Estimates, from a fitted model

For each compound: ML-estimated coefficient of thermal expansion [10⁻⁶/K]; ML-estimated highest phonon frequency [cm^-1]; ML-estimated heat of formation [eV/atom]; ML-estimated volume modulus [GPa]; ML-estimated Young's modulus [GPa]
Na2S0.8Se0.2 = 30 223 -1.3 29.7 43
Fe3Al2Si3S12 = 10 595 -0.9 53 75
V0.49Mo0.51 = 7.4 288 -0.12 218 200
Nb0.25CrFe0.75CoNi = 13 296 -0.05 185 220
cesium chromium iodide (CsCr3I10) = 27 245 -0.73 14.0 22
In4Pb3O12 = 10 652 -1.4 170 160
Co2Na2SeO6 = 20 806 -1.5 71 75
cesium iron oxide (CsFeO2) = 15 708 -1.8 59 64
dysprosium molybdenum magnesium sulfide (DyMo0.85Mg0.15S3) [Pnma] = 10 405 -1.6 90 110
Mg4Nb2S9 = 14 446 -1.4 62 80
yttrium chromium silver oxide (YCr2AgO8) = 10 892 -2.0 105 90
PbTeO4 = 11 762 -1.2 78 90
niobium nickel sulfide (Nb4NiS11) = 12 444 -1.0 62 80
SrCO2 = 18 1545 -2.3 57 58
OCoNiCr = 11 470 -0.75 186 190
Mo0.74V0.26 intermetallic = 6.3 295 -0.10 238 280
AlSiHO4 = 6.9 2043 -2.9 100 170
Ta2SeC = 9 625 -0.76 99 150